film of MoN on Si(100), with interfacial Pt / ML-r²SCAN / interfacial energy σ -2.91 J m⁻²
(110)-oriented cupric oxide surface (space group Fm-3m) / ML-r2SCAN+rVV10 / valence band maximum below the vacuum level 5.47 eV